Machine-learning estimates, not calculations

surrogate r²SCAN+rVV10 predicts that CoPt(001) [P4/mmm] with a ZrSi(010) [Cmcm] overlayer has a work of separation of 5.5 J m-2. surrogate r²SCAN+rVV10 predicts that P2/c GdTaO4(010) on Cmc21 ZrGeTe4(010) has a work of separation of 0.3 J m-2. surrogate r²SCAN+rVV10 predicts that NiB(010) [Cmcm] with a Pt(110) [Fm-3m] overlayer has a work of separation of 4.3 J m-2. surrogate r²SCAN+rVV10 gives Sn-ended 211 MAX-structured Zr2SnC(0001) covered by Pd(111) (remark: this method has passed no lab check, and failed one on pairs that react) a work of separation of 3.8 J m-2. surrogate r²SCAN+rVV10 gives I4/mcm CoSn2(110) on F-43m GaN(110) (remark: this method failed a lab check: work of separation) a work of separation of 1.5 J m-2. surrogate r²SCAN+rVV10 predicts that P-3m1 SiTe2(0001) on Pnma YF3(101) (remark: this method failed a lab check: work of separation) has a work of separation of 0.2 J m-2. surrogate r²SCAN+rVV10 predicts that FeSn(0001) [P6/mmm] with a Na(110) [Im-3m] overlayer has a work of separation of 1.3 J m-2. surrogate r²SCAN+rVV10 gives Co2Al9(001) [P21/c] with a CuAu3(100) [Pm-3m] overlayer a work of separation of 3.3 J m-2. surrogate r²SCAN+rVV10 predicts that Si2N2O(100) [Cmc21] with a Li(111) [Im-3m] overlayer (remark: this method failed a lab check: work of separation) has a work of separation of 3.4 J m-2. surrogate r²SCAN+rVV10 predicts that TiSe2(0001) [P-3m1] with a ThSe(100) [Fm-3m] overlayer has a work of separation of 1.5 J m-2. surrogate r²SCAN+rVV10 predicts that I-42d MgGeP2(110) on I4/mmm Bi2O2Se(101) has a work of separation of 0.6 J m-2. surrogate r²SCAN+rVV10 predicts that Cs(110) [Im-3m] with a LaCu2(0001) [P6/mmm] overlayer has a work of separation of 0.9 J m-2.